Estimated by a model fitted to DFT

PtGe2(110) on PbSe(100) by estimated r²SCAN+rVV10 (remark: this method failed a lab check: work of separation) -> work of separation (WoS) 0.59 J m-2
Ibam Ba2ZnAs2(010) on F-43m NdPdBi(100) by estimated r²SCAN+rVV10 -> work of separation (WoS) 1.18 J m-2
ThP(100) on TaB(111) by estimated r²SCAN+rVV10 -> work of separation (WoS) 2.36 J m-2
P4/mbm Hf3Si2(111) on Pnnm CuSe2(001) by estimated r²SCAN+rVV10 -> work of separation (WoS) 3.76 J m-2
FeAs2(010) on TiO2(112) (I4_1/amd) by estimated r²SCAN+rVV10 -> work of separation (WoS) 1.24 J m-2
LaZn5(10-10) on BeTe(100) by estimated r²SCAN+rVV10 (remark: this method failed a lab check: work of separation) -> work of separation (WoS) 1.75 J m-2
OsAs2(010) on BaPdS2(110) by estimated r²SCAN+rVV10 -> work of separation (WoS) 0.95 J m-2
Pd2Si(11-21) on SnNb2O6(100) by estimated r²SCAN+rVV10 (remark: this method failed a lab check: work of separation) -> work of separation (WoS) 0.9 J m-2
β-W(111) on Ta4N5(100) by estimated r²SCAN+rVV10 -> work of separation (WoS) 4.68 J m-2
TaTe2(20-1) on Ta5B6(010) by estimated r²SCAN+rVV10 -> work of separation (WoS) 1.13 J m-2
MgPd(110) on Ti2Se(100) by estimated r²SCAN+rVV10 -> work of separation (WoS) 2.25 J m-2
Li(100) on FePd(001) by estimated r²SCAN+rVV10 -> work of separation (WoS) 2.51 J m-2
Cr(100) on HgCdO2(100) by estimated r²SCAN+rVV10 (remark: this method failed a lab check: work of separation) -> work of separation (WoS) 3.26 J m-2
Hf2Ge(211) on Cs2O(0001) by estimated r²SCAN+rVV10 (remark: this method failed a lab check: work of separation) -> work of separation (WoS) 0.53 J m-2
TaSi2(0001) on Fe3Al(110) by estimated r²SCAN+rVV10 -> work of separation (WoS) 4.28 J m-2
TaC(100) on Sr2NBr(10-11) by estimated r²SCAN+rVV10 (remark: this method failed a lab check: work of separation) -> work of separation (WoS) 0.64 J m-2
VTc(110) on ferroelectric orthorhombic ZrO2(100) by estimated r²SCAN+rVV10 (remark: this method failed a lab check: work of separation) -> work of separation (WoS) 2.28 J m-2
W5Si3-structured W5Si3(101) covered by Y(0001) by estimated r²SCAN+rVV10 (remark: this method has passed no lab check, and failed one on pairs that react) -> interfacial cleavage energy 3.55 J m-2
F-43m BN(110) on R-3m RbErS2(0001) by estimated r²SCAN+rVV10 -> work of separation (WoS) 0.33 J m-2
WB(001) on Pd(111) by estimated r²SCAN+rVV10 -> work of separation (WoS) 4.4 J m-2
AuSn4(001) on BaCu2O2(100) by estimated r²SCAN+rVV10 (remark: this method failed a lab check: work of separation) -> work of separation (WoS) 0.82 J m-2
Ti3Se4(10-10) on CoGe(100) by estimated r²SCAN+rVV10 -> work of separation (WoS) 1.74 J m-2
Al(110) on GdNbO4(110) by estimated r²SCAN+rVV10 (remark: this method failed a lab check: work of separation) -> work of separation (WoS) 0.92 J m-2
Nb2GaC(0001) on GaAs(111)B by estimated r²SCAN+rVV10 (remark: this method failed a lab check: work of separation) -> work of separation (WoS) 3.67 J m-2
monoclinic Al2O3(100) on Li2PdO2(001) by estimated r²SCAN+rVV10 -> work of separation (WoS) 1.11 J m-2
Au(111) on LaSF(001) by estimated r²SCAN+rVV10 (remark: this method failed a lab check: work of separation) -> work of separation (WoS) 0.78 J m-2
LuRh2(100) on Na2PtO2(011) by estimated r²SCAN+rVV10 (remark: this method failed a lab check: work of separation) -> work of separation (WoS) 1.6 J m-2
Cu(100) on hexagonal C(0001) by estimated r²SCAN+rVV10 -> work of separation (WoS) 0.45 J m-2
MgTi2O5(110) on Sr3SiO(010) by estimated r²SCAN+rVV10 -> work of separation (WoS) 1.48 J m-2
Cs2TeCl6(100) on Lu2Ti2O7(100) by estimated r²SCAN+rVV10 -> work of separation (WoS) 0.67 J m-2
Ti2O(01-11) on Cd(10-10) by estimated r²SCAN+rVV10 -> work of separation (WoS) 2.19 J m-2
P63/mmc Nd(0001) on C2/m NbAs2(20-1) by estimated r²SCAN+rVV10 -> work of separation (WoS) 2.93 J m-2